Read every value below as a machine-learned estimate of what the stated method would give, not as a calculation or measurement. Some random noise has been added.

Within ML-HSE06, the neutral-pair binding energy for interstitial Zr adjacent to one H atom in place of a host Ge atom in germanium comes to 2.5 eV.
The film-substrate work of separation (including relaxation, with the impurity remaining on the surface where it is more stable) that ML-r2SCAN+rVV10 assigns to Pt(111) bonded to Ni2B(101) (CuAl2 structure) with 3.1e14 atoms/cm² of C in between (remark: this method has passed no lab check, and failed one on pairs that react) is 4.0 J/m2.
Estimated relaxed work of separation (cost per unit area of detaching the film, with the impurity on the more favourable face) for a layer of TiAl(101) on a substrate of baddeleyite-type HfO2(-111) with 6.9 Cl atoms per square nanometre sandwiched between them (remark: this method failed a lab check: a work of adhesion's change between two substrates) (ML-r2SCAN+rVV10): about 0.56 J/m².
Applied to a pair of adjacent defects in Ge (Fd-3m) comprising substitutional Ti and a single Hf interstitial, ML-HSE06 gives the binding energy (cost of moving the two defects far apart, all species neutral) as 1.2 eV.
Going by ML-r2SCAN, the relaxed film-substrate work of separation for a film of Tl(0001) on TaN-ended ε-Fe2N-type Ta2N(11-21) with 7.8e14 atoms/cm² of Si at the interface (remark: not checked against measurements) should be about 0.4 J/m2.
Modelling one Au atom in place of a host Ge atom adjacent to a single Se atom replacing Ge in SiGe, ordered as zinc blende (the real alloy is random) (remark: all defects neutral) with ML-HSE06, one finds that the pair binding energy is 1.3 eV.
[ML-HSE06] The pairing energy (isolated neutral defects minus neutral pair, positive if bound) for one P atom in place of a host Si atom adjacent to the Cd_Si substitutional defect in SiGe is 1.31 eV.
Going by ML-HSE06, the binding energy (cost of moving the two defects far apart, all species neutral) for SiGe containing Au substituting for Ge and one N atom in place of a host Si atom as nearest neighbours should be 1.7 eV.
The ML-HSE06 defect-pair binding energy (all species neutral, positive for attraction) for the nearest-neighbour configuration of a single F interstitial and Na at an interstitial site in Ge (Fd-3m) is 1.1 eV.
Modelling the Sn(100)/Hf-ended SrHfO3(101) (orthorhombic perovskite structure) interface with 10.5 atoms/nm² of N (remark: this method failed a lab check: a work of adhesion's change between two substrates) with ML-r2SCAN+rVV10, one finds that the impurity-modified work of separation is 0.4 J/m².
We report the ML-r2SCAN+rVV10 work of adhesion (energy per area to part the interface into relaxed surfaces, leaving the impurity where the energy is lower) for rock salt-type HfN(001) covered first with a sheet density of 8.0e14 F atoms per cm² and then with In(101) (remark: this method has passed no lab check, and failed one on pairs that react) as 1.27 J/m2.
The ML-r2SCAN data give the best-site segregation energy (interface minus semiconductor interior) for B at a site normally held by Si at the plane of contact between Nb3Rh (relaxed from COD 1538197) and Si(110) (remark: an idealized interface) as -1.14 eV.
Checked the ML-r2SCAN relaxed separation work (lower of the values for leaving the impurity on the film or on the substrate) for the CuZn(110)/FeSi-type CoSi(110) interface with 9.2 atoms/nm² of O (remark: not checked against measurements) and got 1.0 J/m2.
For the incremental binding energy (separate cluster and interstitial minus the combined complex, all neutral) of silicon containing an extra Cr atom between lattice sites attached to the PV cluster, ML-HSE06 yields 3.42 eV.
Checked the ML-r2SCAN dopant segregation energy for the Hf_i defect at an interface site in the Sn/Si(111) stack (remark: an idealized interface) and got -2.0 eV.
ML-r2SCAN solute segregation energy (energy with the dopant at its preferred interface site less that with it in the semiconductor) for the S_Si substitutional defect at the interface between Ta2C and Si(001) (remark: an idealized interface): -3.19 eV.
